Predictions of a model fitted to DFT for possibly hypothetical materials (not calculations).

At the ML-r²SCAN level, Ba7GaGe5Te3Pd19 (C2/m, monoclinic) shows a total magnetic moment per atom of 0.000 Bohr magnetons per atom.